A fitted model's guesses for materials that may not exist (not simulated directly):

[ML-HSE06 on a learned potential's paths] tetragonal copper aluminium disulphide (CuAlS2) [I-42d, no. 122], copper vacancy diffusion, ion charge: 1, path: the easiest: Em = 0.86 eV